Estimated by a model fitted to DFT

4H-SiC, Zn_Si-Pd_Si associate
functional: ML-predicted DFT-HSE06
remark: shallow levels aren't counted
E(0/1+) - E_VBM: 0.12 eV

HfO2 (space group Pca21), Na on Hf's site next to interstitial vanadium (V, which isn't a vacancy)
functional: ML-DFT-HSE06
remark: shallow levels aren't counted
E(3-/2-) - E_VBM: 4.9 eV

C (space group #227), K_i-Ge_C associate
functional: ML-estimated DFT-HSE06
binding energy of the complex for (Ge_C-K_i)• formed from Ge_C× + K_i• (positive if bound): -0.18 eV

baddeleyite (ZrO2), Zn_Zr-Cl_O associate
functional: estimated DFT-HSE06
binding energy of the complex for (Cl_O-Zn_Zr)′ formed from Cl_O• + Zn_Zr′′ (positive if bound): 1.81 eV

diamond cubic Si (space group #227), Li_i-O_Si associate
functional: ML-predicted DFT-HSE06
binding energy of the complex for EF = Ev + Eg/2 (positive if bound): 0.88 eV

ZrHfO4 (space group #7), Ta_Hf-Be_Zr associate, long-range-ordered alloy
functional: surrogate DFT-HSE06
remark: shallow levels aren't counted
E(5-/3-) - E_VBM: 5.36 eV

α-Al2O3 (space group R-3c), C on Al's site next to interstitial F
functional: ML-DFT-HSE06
remark: shallow levels aren't counted
E_CBM - E(0/1+): 6.81 eV

beta-Ga2O3 (space group C2/m), Fe on Ga's site next to Si on Ga's site
functional: ML-DFT-HSE06
binding energy of the complex for neutral defects (positive if bound): 0.86 eV